Values estimated by a neural network

ML-r2SCAN+rVV10 predicts that S2 Se5 Sn2 Sr3 [Pnc2] has a formation energy of -1.43 eV per atom.

ML-DFT-r2SCAN gives Cd1 N1 Sc2 [P6_3/mmc] a formation energy of -1.18 eV per atom.

ML-DFT-r2SCAN predicts that Ag1 Co1 Li2 [I-4m2] has a formation energy of 0.10 eV per atom.

ML-r2SCAN+rVV10 gives Ag3 Hf1 Li1 Te4 [P-43m] a formation energy of -0.51 eV per atom.

ML-DFT-r2SCAN predicts that Be1 C5 Fe2 Nb2 Ni1 [P-1] has a formation energy of -0.07 eV per atom.

ML-DFT-r2SCAN gives CaYCuGe3 [Fmmm] a formation energy of -0.64 eV per atom.

ML-DFT-r2SCAN gives Ag16 Au7 Ge2 Mn1 [P1] a formation energy of 0.01 eV per atom.

ML-DFT-r2SCAN gives Ge1 Nb1 Ni1 [Pnma] a formation energy of -0.55 eV per atom.

ML-DFT-r2SCAN gives O1 Sn2 [Pm-3m] a formation energy of -0.59 eV per atom.

ML-DFT-r2SCAN predicts that Tl2Mo3O9(TeO3) [P63] has a formation energy of -1.73 eV per atom.

ML-DFT-r2SCAN predicts that K3CoH6 [Pnma] has a formation energy of -0.29 eV per atom.

ML-r2SCAN+rVV10 predicts that Al2 I2 Np1 O13 Si1 [P-1] has a formation energy of -2.11 eV per atom.